Formula	Symmetry	System	Method	Remark	Result
Sn2P2S6	C2/m	interstitial H	an ML model of the study of a defect (r²SCAN, against HSE06's band edges)	further charges may be stable	mid-gap defect formation energy in the most favourable chemical-potential limit 1.20 eV
CdTe	No. 216	F atom occupying a Te lattice site, at the chemical potential limit most favorable to the defect	ML-r²SCAN+rVV10 with HSE06 band edges	further charges may be stable	ΔH_f (E_F = E_VBM + E_g/2) 1.33 eV
BeGe2O5	No. 2	native Be interstitial, at the chemical potential limit most favorable to the defect	ML-r²SCAN with HSE06 band edges	further charges may be stable	ΔH_f (E_F = E_VBM + E_g/2) 1.35 eV
ordered Sn0.5Ge0.5P	No. 122	Si atom occupying a Ge lattice site, at the chemical potential limit most favorable to the defect	ML-r²SCAN with HSE06 band edges	further charges may be stable	ΔH_f (E_F = E_VBM + E_g/2) 0.03 eV
AgCu2PS4	No. 31	Mn atom occupying a Cu lattice site, at the chemical potential limit most favorable to the defect	ML-r²SCAN with HSE06 band edges	further charges may be stable	ΔH_f (E_F = E_VBM + E_g/2) 1.01 eV
La3AgGeS7	No. 173	Mg atom occupying a La lattice site, at the chemical potential limit most favorable to the defect	ML-r²SCAN with HSE06 band edges	further charges may be stable	ΔH_f (E_F = E_VBM + E_g/2) 1.01 eV
langbeinite-type Cs2Mg2W3O12	-	Ba atom occupying a Cs lattice site, at the chemical potential limit most favorable to the defect	ML-r²SCAN with HSE06 band edges	further charges may be stable	ΔH_f (E_F = E_VBM + E_g/2) -0.24 eV
GeAsSe	No. 52	H interstitial	an ML model of the study of a defect (r²SCAN+rVV10, against HSE06's band edges)	further charges may be stable	mid-gap defect formation energy in the most favourable chemical-potential limit 1.41 eV
Sr2Sn	No. 62	native Sn interstitial, at the chemical potential limit most favorable to the defect	ML-r²SCAN with HSE06 band edges	further charges may be stable	ΔH_f (E_F = E_VBM + E_g/2) 1.86 eV
n = 3 Ruddlesden–Popper Sr4Ti3O10	-	P atom occupying a Ti lattice site	an ML model of the study of a defect (r²SCAN, against HSE06's band edges)	further charges may be stable	mid-gap defect formation energy in the most favourable chemical-potential limit -0.53 eV
CsTmS2	No. 1	native S interstitial, at the chemical potential limit most favorable to the defect	ML-r²SCAN+rVV10 with HSE06 band edges	further charges may be stable	ΔH_f (E_F = E_VBM + E_g/2) 1.11 eV
trirutile MgTa2O6	-	Al atom occupying a Mg lattice site, at the chemical potential limit most favorable to the defect	ML-r²SCAN with HSE06 band edges	further charges may be stable	ΔH_f (E_F = E_VBM + E_g/2) -1.08 eV
In2AlSb3	I-4m2	Al on In's site, in the growth that favours it most	ML-r²SCAN+rVV10 with HSE06 band edges	further charges may be stable	ΔH_f (E_F = E_VBM + E_g/2) 0.00 eV
ScGaS3	No. 9	As atom occupying a Ga lattice site, at the chemical potential limit most favorable to the defect	ML-r²SCAN+rVV10 with HSE06 band edges	further charges may be stable	ΔH_f (E_F = E_VBM + E_g/2) 1.07 eV
loellingite FeAs2	-	H interstitial, at the chemical potential limit most favorable to the defect	ML-r²SCAN with HSE06 band edges	further charges may be stable	ΔH_f (E_F = E_VBM + E_g/2) 1.38 eV
SO3	No. 2	native O interstitial, at the chemical potential limit most favorable to the defect	ML-r²SCAN with HSE06 band edges	further charges may be stable	ΔH_f (E_F = E_VBM + E_g/2) 2.41 eV
SnCd3Te4	No. 160	H interstitial	an ML model of the study of a defect (r²SCAN+rVV10, against HSE06's band edges)	further charges may be stable	mid-gap defect formation energy in the most favourable chemical-potential limit 1.53 eV
Na4Li3Tl2Cl9	No. 164	Y atom occupying a Li lattice site, at the chemical potential limit most favorable to the defect	ML-r²SCAN with HSE06 band edges	further charges may be stable	ΔH_f (E_F = E_VBM + E_g/2) 2.09 eV
Al2TiO5	No. 63	Zn atom occupying an Al lattice site, at the chemical potential limit most favorable to the defect	ML-r²SCAN with HSE06 band edges	further charges may be stable	ΔH_f (E_F = E_VBM + E_g/2) 0.94 eV
WP2O6	No. 53	native O interstitial, at the chemical potential limit most favorable to the defect	ML-r²SCAN with HSE06 band edges	further charges may be stable	ΔH_f (E_F = E_VBM + E_g/2) 2.09 eV
AgGeSiP3	Cm	interstitial Zn	an ML model of the study of a defect (r²SCAN, against HSE06's band edges)	further charges may be stable	mid-gap defect formation energy in the most favourable chemical-potential limit 2.69 eV
ZnSe	No. 186	F interstitial, at the chemical potential limit most favorable to the defect	ML-r²SCAN with HSE06 band edges	further charges may be stable	ΔH_f (E_F = E_VBM + E_g/2) 0.79 eV
Zn3BeAl8O16	No. 115	Be-on-Al antisite, at the chemical potential limit most favorable to the defect	ML-r²SCAN with HSE06 band edges	further charges may be stable	ΔH_f (E_F = E_VBM + E_g/2) 0.57 eV
Zn2SiO4-II	-	Mg atom occupying a Si lattice site	an ML model of the study of a defect (r²SCAN, against HSE06's band edges, with one trapped carrier's self-interaction removed)	further charges may be stable	mid-gap defect formation energy in the most favourable chemical-potential limit 3.83 eV
ZnAlSbTe	R3m	O on Sb's site, in the growth that favours it most	ML-r²SCAN+rVV10 with HSE06 band edges	further charges may be stable	ΔH_f (E_F = E_VBM + E_g/2) 3.18 eV
AgGaSe2	No. 122	H interstitial, at the chemical potential limit most favorable to the defect	ML-r²SCAN+rVV10 with HSE06 band edges	further charges may be stable	ΔH_f (E_F = E_VBM + E_g/2) 1.54 eV
ordered Ba1.5Sr0.5ZnWO6	No. 160	vanadium atom occupying a W lattice site, at the chemical potential limit most favorable to the defect	ML-r²SCAN with HSE06 band edges	further charges may be stable	ΔH_f (E_F = E_VBM + E_g/2) 0.56 eV
ordered Mg0.75Zn0.25O	No. 8	Al atom occupying a Mg lattice site, at the chemical potential limit most favorable to the defect	ML-r²SCAN with HSE06 band edges	further charges may be stable	ΔH_f (E_F = E_VBM + E_g/2) -0.96 eV
BiGaIr2Se6	No. 8	Se vacancy defect, at the chemical potential limit most favorable to the defect	ML-r²SCAN with HSE06 band edges	further charges may be stable	ΔH_f (E_F = E_VBM + E_g/2) 1.72 eV
ordered In0.75Al0.25As	No. 215	Mn atom occupying an In lattice site	an ML model of the study of a defect (r²SCAN+rVV10, against HSE06's band edges)	further charges may be stable	mid-gap defect formation energy in the most favourable chemical-potential limit 0.68 eV
Ra2Y(ZrO3)2F3	No. 60	O-on-F antisite, at the chemical potential limit most favorable to the defect	ML-r²SCAN with HSE06 band edges	further charges may be stable	ΔH_f (E_F = E_VBM + E_g/2) -0.39 eV
Ba2ZnO3	No. 15	Li atom occupying a Zn lattice site, at the chemical potential limit most favorable to the defect	ML-r²SCAN with HSE06 band edges	further charges may be stable	ΔH_f (E_F = E_VBM + E_g/2) -0.68 eV